Estimates from a network trained on simulations for real and hypothetical materials (not simulated directly)

* niobium gallium carbide in P63/mmc: ML-r²SCAN, quasi-harmonic to first order mean linear thermal expansion coefficient at 300 K from r2SCAN 6.8 10⁻⁶/K
* TcSi2 in P6222: ML-r²SCAN, quasi-harmonic to first order mean linear thermal expansion coefficient at 300 K from r2SCAN 7.1 10⁻⁶/K
* Mg2La2SrN4 in I4/mmm: ML-r²SCAN, quasi-harmonic to first order mean linear thermal expansion coefficient at 300 K from r2SCAN 11.7 10⁻⁶/K
* CoFeTaHfAs2 in Pmn21: ML-r²SCAN+rVV10, quasi-harmonic to first order mean linear thermal expansion coefficient at 300 K from r2SCAN 7.0 10⁻⁶/K